Estimated by a model fitted to DFT

At the surrogate hybrid DFT (HSE06) level, diffusion of interstitial vanadium in 3C-SiC [F-43m, #216] (neutral) shows a migration barrier of 2.57 eV.